Task: estimate the ML-r2SCAN with HSE06 band edges result for a missing Si atom in pabstite (BaSnSi3O9) (in the growth that favours it most) (remark: further charges may be stable).
Answer: defect formation energy with E_F halfway between the VBM and CBM 6.08 eV

Task: estimate the ML-r2SCAN result for a film of Zr on amorphous Al2O3 (remark: a learned potential made the glass).
Answer: work per unit area to separate the interface without relaxation 3.53 J/m^2

Q: What does ML-r2SCAN with HSE06 band edges give for the ZrOs/ZnO (000-1) contact (remark: this method failed a lab check)?
A: The barrier height Φ_Bn is 0.24 eV.

Task: estimate the ML-r2SCAN result for Sc2PdH3 (space group C2/m, monoclinic).
Answer: bulk modulus B 104 GPa

Q: What does ML-r2SCAN give for the Sc5Si3/Si (001) contact, with Sc segregated at the interface?
A: The interfacial energy γ is 0.52 J/m^2.

Q: What does ML-r2SCAN give for Na2MgMo2O8 (space group P-1, triclinic)?
A: The ε_elec from r2SCAN is 2.89.

Q: What does ML-r2SCAN on a learned potential's paths give for vacancy-mediated Ca self-diffusion in Ca2Ni2Al (space group C2/c, monoclinic) (path: the easiest)?
A: The diffusion energy barrier is 0.45 eV.

Task: estimate the ML-r2SCAN+U+rVV10 result for the (01-1) facet of CuScMoO6 (space group P-1, triclinic).
Answer: VBM depth below vacuum 7.49 eV